Estimates for ideal, clean interfaces

Formula & Method & Remark & Work of separation [J/m^2] \\
\hline
tetragonal TiAl (101) grown on orthorhombic GeSe (100) & ML-r2SCAN+rVV10 & this method failed a lab check: work of separation & 1.58 \\
L12 ScRh$_{3}$ (100) grown on orthorhombic Sb$_{2}$S$_{3}$ (101) & ML-r2SCAN+rVV10 & this method failed a lab check: work of separation & 2.52 \\
P-3m1 SnS2(0001) on F-43m BeSe(110) & ML-r2SCAN+rVV10 & - & 0.18 \\
CoAl (110)/VSi-terminated V$_{3}$Si (001) (A15 type) & ML-r2SCAN+rVV10 & this method has passed no lab check, and failed one on pairs that react & 4.36 \\
Pa-3 MgSe2(110) on Cmcm CaPtO3(011) & ML-r2SCAN+rVV10 & - & 1.48 \\
F-43m GaP(110) on C2/c ZnSiO3(110) & ML-r2SCAN+rVV10 & - & 0.5 \\
P63/mmc Ti2InN(0001) on C2/m Gd3BiO3(20-1) & ML-r2SCAN+rVV10 & this method failed a lab check: work of separation & 2.99 \\
Fm-3m LiBr(110) on Fm-3m CeO2(110) & ML-r2SCAN+rVV10 & - & 1.01 \\
tetragonal TiGa$_{3}$ (112) grown on fcc Ni (111) & ML-r2SCAN+rVV10 & - & 3.83 \\
I4/mmm Na2HgO2(001) on P-3m1 Pr2O3(0001) & ML-r2SCAN+rVV10 & - & 0.75 \\
Pm-3m ZrIr3(100) on P-3m1 La2O2S(01-11) & ML-r2SCAN+rVV10 & this method failed a lab check: work of separation & 1.77 \\
Im-3m K(100) on C2/m NbTe2(20-1) & ML-r2SCAN+rVV10 & - & 0.93 \\
tetragonal Ni$_{3}$P (100) grown on hexagonal V$_{2}$AlC (10$\bar{1}$0) & ML-r2SCAN+rVV10 & - & 2.58 \\
Pm-3m SmRh(100) on Pm-3m VIr3(100) & ML-r2SCAN+rVV10 & - & 5.14 \\
orthorhombic FeB (001) grown on monoclinic CuAl (001) & ML-r2SCAN+rVV10 & - & 3.2 \\
C15 YRh$_{2}$ (111) grown on CsCl-type ThTe (100) & ML-r2SCAN+rVV10 & - & 3.69 \\